Surrogate-model predictions

Compound	Theory	Remark	Work of separation [J/m²]
interface between La(001) and caesium chloride-type RuSi(110)	ML-estimated r2SCAN+rVV10	this method has passed no lab check, and failed one on pairs that react	2.54
Th(100) on a Na3P(10-10) substrate	ML-estimated r2SCAN+rVV10	this method failed a lab check: work of separation	0.81
Nb3Sn(100) on a Ta3AlC2(0001) substrate	ML-estimated r2SCAN+rVV10	-	4.37
Co2FeAl(110) on a 1T'-MoTe2(001) substrate	ML-estimated r2SCAN+rVV10	-	1.28
P6/mmm SrPd5(0001) on Fm-3m PrH2(110)	ML-estimated r2SCAN+rVV10	-	2.89
Ti3InN(111) on a Ba2ZrO4(001) substrate	ML-estimated r2SCAN+rVV10	this method failed a lab check: work of separation	1.19
interface between NiAl(110) and fluorite-type PbF2(111)	ML-estimated r2SCAN+rVV10	this method failed a lab check: a work of adhesion's change between two substrates	1.08
LiNbO2(0001) on a RbI(110) substrate	ML-estimated r2SCAN+rVV10	-	0.42
FeBO3(10-11) on a hexagonal MoS2(0001) substrate	ML-estimated r2SCAN+rVV10	-	0.35
As(0001) on a RbHoO2(10-11) substrate	ML-estimated r2SCAN+rVV10	this method failed a lab check: work of separation	0.36
Cu3Au(111) on HfSiO4(101) (zircon structure)	ML-estimated r2SCAN+rVV10	this method failed a lab check: a work of adhesion's change between two substrates	1.06
P63/mmc C(0001) on Pbam Ca2SnO4(010)	ML-estimated r2SCAN+rVV10	this method failed a lab check: work of separation	0.38